These calculated values have been blurred a little, so none is exact

monoclinic HfO2, W at a Hf site next to an O vacancy
functional: approximate HSE06
-1/-2 level relative to the VBM: 4.54 eV